# Machine-learning estimates for possibly hypothetical materials (not simulated directly)

We ran ML-r2SCAN with HSE06's shift on melt-quenched amorphous Si0.65La0.18Al0.17O1.217N0.406 (remark: a learned potential made the glass; this method failed a lab check) and found that its estimated band gap energy by the Tauc method is 5.29 eV.
We ran ML-r2SCAN with HSE06's shift on amorphous W34Nb18S48 (remark: a learned potential made the glass; this method failed a lab check) and found that its estimated band gap energy by the Tauc method is 2.46 eV.
We ran ML-r2SCAN with HSE06's shift on amorphous Ni67Mg20Zr13 oxide (remark: a learned potential made the glass; this method failed a lab check) and found that its estimated band gap energy by the Tauc method is 4.27 eV.
When melt-quenched amorphous Ge44Sb15Sn3Te38 is calculated with ML-r2SCAN with HSE06's shift (remark: a learned potential made the glass; this method failed a lab check), the estimated band gap energy by the Tauc method is 0.30 eV.
We ran ML-r2SCAN with HSE06's shift on amorphous Si67Zn24As9 oxide (remark: a learned potential made the glass; this method failed a lab check) and found that its estimated band gap energy by the Tauc method is 4.97 eV.
When amorphous Al67Ca33 oxide is calculated with ML-r2SCAN with HSE06's shift (remark: a learned potential made the glass; this method failed a lab check), the estimated band gap energy by the Tauc method is 5.44 eV.
When melt-quenched amorphous 64.2WO3-28.9SiO2-7Nb2O5 (mol%) is calculated with ML-r2SCAN with HSE06's shift (remark: a learned potential made the glass; this method failed a lab check), the estimated band gap energy by the Tauc method is 4.12 eV.
We ran ML-r2SCAN with HSE06's shift on amorphous Cu92Na8 oxide (remark: a learned potential made the glass; this method failed a lab check) and found that its estimated band gap energy by the Tauc method is 3.13 eV.